Estimates from a network trained on simulations for real and hypothetical materials (not first-principles results).

Calculations on a-Al0.9Sc0.1O1.5 deposited on InP with ML-r²SCAN with hybrid band edges (remark: a learned potential made the glass; this method failed a lab check) yield an electron barrier of 2.94 eV. With ML-r²SCAN with hybrid band edges, we obtain for a-Ga2Zr2O7 deposited on 4H-SiC (remark: a learned potential made the glass; this method failed a lab check) an electron barrier of 0.22 eV. Calculations on amorphous Sn0.6Al0.4O1.8 on AlGaAs2 with ML-r²SCAN with hybrid band edges (remark: a learned potential made the glass; this method failed a lab check) yield an electron barrier of -1.13 eV. With ML-r²SCAN with hybrid band edges, we obtain for a-Lu0.9Ca0.1O1.45 deposited on GaN (remark: a learned potential made the glass; this method failed a lab check) an electron barrier of 1.33 eV. With ML-r²SCAN with hybrid band edges, we obtain for a-Mg2Lu2O5 deposited on 4H-SiC (remark: a learned potential made the glass; this method failed a lab check) an electron barrier of -0.01 eV. With ML-r²SCAN with hybrid band edges, we obtain for amorphous Ga0.7La0.3O1.5 on SiGe (remark: a learned potential made the glass; this method failed a lab check) an electron barrier of 0.83 eV. With ML-r²SCAN with hybrid band edges, we obtain for amorphous Ta0.7Hf0.3O2.35 on GaN (remark: a learned potential made the glass; this method failed a lab check) an electron barrier of 1.42 eV. With ML-r²SCAN with hybrid band edges, we obtain for a-Ti0.7Hf0.3O2 deposited on InGaP2 (remark: a learned potential made the glass; this method failed a lab check) an electron barrier of 0.83 eV. Calculations on a-Be0.8Al0.2O1.1 deposited on InP with ML-r²SCAN with hybrid band edges (remark: a learned potential made the glass; this method failed a lab check) yield an electron barrier of 3.68 eV. Calculations on a-Hf0.5Si0.5O1.45N0.36 deposited on single-layer MoTe2 with ML-r²SCAN with hybrid band edges (remark: a learned potential made the glass; this method failed a lab check) yield an electron barrier of 1.62 eV. With ML-r²SCAN with hybrid band edges, we obtain for a-Nb0.9Y0.1O2.4 deposited on 4H-SiC (remark: a learned potential made the glass; this method failed a lab check) an electron barrier of -0.20 eV. Calculations on amorphous BeO on InAlAs2 with ML-r²SCAN with hybrid band edges (remark: a learned potential made the glass; this method failed a lab check) yield an electron barrier of 3.18 eV. Calculations on a-Nd0.6Sc0.4O1.5 deposited on GaN with ML-r²SCAN with hybrid band edges (remark: a learned potential made the glass; this method failed a lab check; 4f levels left out) yield an electron barrier of 1.55 eV. With ML-r²SCAN with hybrid band edges, we obtain for a-Al0.9Sc0.1O1.5 deposited on InAlAs2 (remark: a learned potential made the glass; this method failed a lab check) an electron barrier of 1.98 eV. With ML-r²SCAN with hybrid band edges, we obtain for amorphous B0.5Ti0.5O1.5N0.17 on monolayer MoS2 (remark: a learned potential made the glass; this method failed a lab check) an electron barrier of 0.89 eV. With ML-r²SCAN with hybrid band edges, we obtain for amorphous Si0.7Ge0.3O2 on InGaAs2 (remark: a learned potential made the glass; this method failed a lab check) an electron barrier of 3.58 eV. With ML-r²SCAN with hybrid band edges, we obtain for a-Ti0.8Ga0.2O1.38N0.35 deposited on 4H-SiC (remark: a learned potential made the glass; this method failed a lab check) an electron barrier of -0.63 eV. Calculations on a-La0.9Ca0.1O1.45 deposited on 4H-SiC with ML-r²SCAN with hybrid band edges (remark: a learned potential made the glass; this method failed a lab check) yield an electron barrier of -0.05 eV. With ML-r²SCAN with hybrid band edges, we obtain for a-La0.8Hf0.2O0.97N0.42 deposited on 4H-SiC (remark: a learned potential made the glass; this method failed a lab check) an electron barrier of -0.14 eV. With ML-r²SCAN with hybrid band edges, we obtain for amorphous Hf0.8Nd0.2O1.9 on Ge (remark: a learned potential made the glass; this method failed a lab check; 4f levels left out) an electron barrier of 2.74 eV. Calculations on a-In0.9Be0.1O1.45 deposited on GaN with ML-r²SCAN with hybrid band edges (remark: a learned potential made the glass; this method failed a lab check) yield an electron barrier of -1.51 eV. Calculations on a-Nb0.5Si0.5O1.37N0.59 deposited on 3C-SiC with ML-r²SCAN with hybrid band edges (remark: a learned potential made the glass; this method failed a lab check) yield an electron barrier of 1.04 eV. With ML-r²SCAN with hybrid band edges, we obtain for a-Dy2Si2O7 deposited on single-layer MoS2 (remark: a learned potential made the glass; this method failed a lab check; 4f levels left out) an electron barrier of 3.00 eV. With ML-r²SCAN with hybrid band edges, we obtain for amorphous Y2Zr2O7 on Si (remark: a learned potential made the glass; this method failed a lab check) an electron barrier of 1.48 eV. Calculations on a-Ho0.5Sr0.5O1.07N0.12 deposited on single-layer WS2 with ML-r²SCAN with hybrid band edges (remark: a learned potential made the glass; this method failed a lab check; 4f levels left out) yield an electron barrier of 2.57 eV. Calculations on amorphous Hf0.8Ba0.2O1.8 on Ga2AsP with ML-r²SCAN with hybrid band edges (remark: a learned potential made the glass; this method failed a lab check) yield an electron barrier of 1.70 eV. Calculations on a-Tb0.8Ca0.2O1.4 deposited on single-layer MoSe2 with ML-r²SCAN with hybrid band edges (remark: a learned potential made the glass; this method failed a lab check; 4f levels left out) yield an electron barrier of 2.92 eV. Calculations on a-Ta0.7Ho0.3O2.2 deposited on single-layer WSe2 with ML-r²SCAN with hybrid band edges (remark: a learned potential made the glass; this method failed a lab check; 4f levels left out) yield an electron barrier of 0.82 eV. With ML-r²SCAN with hybrid band edges, we obtain for a-Sn0.8Dy0.2O1.9 deposited on single-layer WSe2 (remark: a learned potential made the glass; this method failed a lab check; 4f levels left out) an electron barrier of -1.38 eV. With ML-r²SCAN with hybrid band edges, we obtain for amorphous Sm0.6Lu0.4O1.5 on GaN (remark: a learned potential made the glass; this method failed a lab check; 4f levels left out) an electron barrier of 1.26 eV. Calculations on a-TiO1.45N0.36 deposited on single-layer MoS2 with ML-r²SCAN with hybrid band edges (remark: a learned potential made the glass; this method failed a lab check) yield an electron barrier of 0.32 eV. With ML-r²SCAN with hybrid band edges, we obtain for a-Sc0.9Sm0.1O1.5 deposited on GaN (remark: a learned potential made the glass; this method failed a lab check; 4f levels left out) an electron barrier of 1.66 eV.